# Approximate values from a learned model (not simulated directly)

Within ML-r²SCAN, InFeGeIr2Rh2 (Pmmn) is found to have a rigidity modulus of 79 GPa.
Sc2Ni4C (I41/amd) was studied in ML-GGA-PBEsol, where its rigidity modulus equals 59 GPa.
Au2ScNi (I41md) was studied in ML-r²SCAN, where its rigidity modulus equals 43.9 GPa.
La5Au2As3P2 (I4/mmm) was studied in ML-r2SCAN+D4, where its rigidity modulus equals 39.3 GPa.
Within ML-r²SCAN, Sr2Zn2Si (C2/m) is found to have a rigidity modulus of 24.9 GPa.
Ca4NiO6 (C2/c) was studied in ML-r²SCAN, where its rigidity modulus equals 68 GPa.
Within ML-r²SCAN, LaMgPt (P-62m) is found to have a rigidity modulus of 24.0 GPa.
MgIrFe (P-6) was studied in ML-r²SCAN, where its rigidity modulus equals 54 GPa.
Pd7InP2 (I4/mmm) was studied in ML-r²SCAN, where its rigidity modulus equals 48.4 GPa.
Within ML-r²SCAN, Ca2InSbN4 (Pmn2_1) is found to have a rigidity modulus of 36.0 GPa.
Within ML-r2SCAN+rVV10, Mn3Ni3Se10 (P-6m2) is found to have a rigidity modulus of 22.1 GPa.
CuAu5Zn4 (P4/mmm) was studied in ML-r²SCAN, where its rigidity modulus equals 23.9 GPa.